Estimates for ideal, clean interfaces

With ML-predicted r²SCAN+rVV10, we obtain for C2/m Gd3BiO3 (20-1) on P63mc PbI2 (0001) [4H polytype] a work of separation of 0.8 J m⁻². With ML-predicted r²SCAN+rVV10, we obtain for Fd-3m MgCu2 (100) on Fm-3m SrSe (100) (remark: this method failed a lab check: work of separation) a work of separation of 0.8 J m⁻². With ML-predicted r²SCAN+rVV10, we obtain for P63/mmc Os (10-11) on Pbcm PbO (100) (remark: this method failed a lab check: work of separation) a work of separation of 1.1 J m⁻². Calculations on Pm-3m MgPd (100) on I41/amd YPO4 (110) with ML-predicted r²SCAN+rVV10 (remark: this method failed a lab check: work of separation) yield a work of separation of 1 J m⁻².